Surrogate-model predictions

When a complex of a Ba_Hf substitution and an extra, interstitial N atom in monoclinic HfO2 in P21/c is calculated with ML-estimated HSE06, the binding energy for all-neutral constituents is 3.23 eV.
We ran estimated HSE06 on Pt on C's site next to a vacancy of C in diamond (C) and found that its E_B (neutral) is 8.94 eV.
When the Cu_i defect directly beside Ge occupying one Mo site in 2H-MoS2 in P63/mmc is calculated with estimated HSE06, the binding energy associated with Ge_Mo(-2) + Cu_i(+1) → Ge_Mo–Cu_i(-1) is 1.24 eV.
We ran ML-HSE06 on Te occupying one O site directly beside Si at a site normally held by Zr in monoclinic ZrO2 and found that its stabilization energy of the pair in Si_Zr(0) + Te_O(0) → Si_Zr–Te_O(0) is 1.88 eV.
We ran ML-HSE06 on Zr at a Si site beside Ni in place of one Si atom in zircon-type HfSiO4 and found that its energy released by the reaction Ni_Si(+2) + Zr_Si(0) → Ni_Si–Zr_Si(+2) is 0.22 eV.
When the C-on-N substitution adjacent to a single Ni interstitial in wurtzite GaN in P63mc is calculated with ML-HSE06, the energy lowering upon pairing, C_N(-1) + Ni_i(+2) → C_N–Ni_i(+1) is 1.8 eV.
When a nearest-neighbor pair of interstitial hydrogen and rhenium in place of one titanium atom in rutile TiO2 in P42/mnm is calculated with ML-estimated HSE06, the binding energy (Fermi level at the host's own trapped hole's level) is 0.04 eV.
When Y on Si's site next to interstitial Cr in quartz (SiO2) in P3221 is calculated with ML-HSE06, the stabilization energy of the pair in Y_Si(0) + Cr_i(+2) → Y_Si–Cr_i(+2) is 1.45 eV.
When the In_Al-Si_Al pair in wurtzite AlN in P63mc is calculated with surrogate HSE06, the binding energy when E_F lies at the valence band's top is 0.07 eV.
We ran ML-predicted HSE06 on the nearest-neighbour configuration of one As atom in place of a host C atom and substitutional C on the Si site in 4H-SiC and found that its pair binding energy at total charge -1 is 1.47 eV.
We ran ML-HSE06 on W substituting for In directly beside the F_P substitutional defect in zinc-blende InP in F-43m and found that its binding energy (attraction positive) for F_P(0) + W_In(+1) → F_P–W_In(+1) is 1.06 eV.
We ran ML-predicted HSE06 on Fe on the Al site next to a Te atom occupying an O site in α-Al2O3 and found that its binding energy (positive if they attract) (between neutral defects) is 0.9 eV.
When a nearest-neighbor pair of substitutional Na on the B sublattice and Be on the B site in cubic BN is calculated with ML-estimated HSE06, the binding energy (positive if they attract) (Fermi level at the valence band's top) is 1.36 eV.
When substitutional C on the Zr site paired with one F atom in place of a host O atom at nearest-neighbour distance in Hf0.5Zr0.5O2 in hafnia's polar orthorhombic form, with Hf and Zr in alternate (001) planes is calculated with estimated HSE06, the fixed-charge binding energy for C_Zr(0) + F_O(+1) → C_Zr–F_O(+1) is 0.79 eV.
When a single Sr atom replacing Zn immediately neighbouring W on the Zn sublattice in InGaZnO4 in P2/m (an ordered alloy) is calculated with ML-HSE06, the binding energy (positive if they attract) (Sr_Zn(0) + W_Zn(+3) → Sr_Zn–W_Zn(+3)) is 0.06 eV.
When the V_O-Zn_i pair in wurtzite ZnO is calculated with ML-estimated HSE06, the complex binding energy, v_O(0) + Zn_i(+2) → v_O–Zn_i(+2) is 0.85 eV.
We ran ML-predicted HSE06 on a P_F substitution paired with W on the Ca site in fluorite CaF2 and found that its complex binding energy, P_F(-2) + W_Ca(+1) → P_F–W_Ca(-1) is 2.89 eV.
When the N_As-Nb_Ga pair in zinc-blende GaAs in F-43m is calculated with ML-estimated HSE06, the binding energy (positive if they attract) (N_As(0) + Nb_Ga(0) → N_As–Nb_Ga(0)) is 0.5 eV.
We ran ML-estimated HSE06 on a single Fe interstitial adjacent to a single Na interstitial in diamond cubic Si in Fd-3m and found that its binding energy when E_F lies at the conduction band's bottom is 0.15 eV.
We ran ML-predicted HSE06 on a Mo atom occupying a Ga site next to interstitial H in β-Ga2O3 and found that its neutral binding energy is 0.1 eV.
When the Li_i defect in the first coordination shell of one Na atom in place of a host In atom in bixbyite In2O3 in Ia-3 is calculated with ML-HSE06, the fixed-charge binding energy (q = +1) is 0.53 eV.
When phosphorus on the beryllium site paired with a H_i interstitial in bromellite (BeO) is calculated with ML-HSE06, the binding energy (attraction positive) for P_Be(+3) + H_i(+1) → P_Be–H_i(+4) is -2.38 eV.
When substitutional Li on the Ge site as a nearest neighbour of interstitial Ge in quartz-type GeO2 is calculated with estimated HSE06, the fixed-charge binding energy for Li_Ge(-1) + Ge_i(+2) → Li_Ge–Ge_i(+1) is 4.72 eV.
When the first-neighbour pair formed by interstitial Ni and S on the Ge sublattice in germanium is calculated with ML-predicted HSE06, the binding energy (attraction positive) for S_Ge(0) + Ni_i(0) → S_Ge–Ni_i(0) is 0.46 eV.